Calculated results with some random noise added

[approximate HSE06] diamond cubic Si, nearest-neighbor pair of substitutional Se on the Si sublattice and N at a Si site: neutral complex dissociation energy = 2.09 eV
[approximate HSE06] m-ZrO2, C on O's site next to interstitial F (remark: C_O–F_i can rearrange into a lower defect; F_i can rearrange into a lower defect): complex binding energy, C_O(-2) + F_i(-1) → C_O–F_i(-3) = -0.19 eV
[approximate HSE06] bixbyite In2O3, Ga on In's site next to Ga on In's site: defect-pair binding energy for Ga_In(0) + Ga_In(0) → Ga_In–Ga_In(0) = -0.05 eV
[approximate HSE06] β-Ga2O3 in C2/m, Al on Ga's site next to Mg on Ga's site: binding energy of the pair in charge state +1 = 0.07 eV
[approximate HSE06] wurtzite ZnO, N_O substitutional defect and the Cl_O substitutional defect side by side: neutral-state association energy = 1.75 eV
[approximate HSE06] rhombohedral LaAlO3 in R-3c, substitutional N on the O site and a vacancy on the O sublattice side by side: binding energy of the complex formed via N_O(-1) + v_O(0) → N_O–v_O(-1) = 0.37 eV
[approximate HSE06] α-quartz SiO2, Si vacancy next to a Li atom at an interstitial site (remark: v_Si(-3) may not be converged): reaction energy gain for v_Si(-3) + Li_i(+1) → v_Si–Li_i(-2) = 5.33 eV
[approximate HSE06] 4H-SiC in P63mc, B at a site normally held by C next to B at a site normally held by C: binding energy of the pair in charge state +1 = 1.1 eV